Estimates for ideal, clean interfaces

According to ML-predicted r2SCAN+rVV10, TaN(11-20) (P-6m2)/Ti₃InN(100) has an interface separation energy of 3.83 J m-2.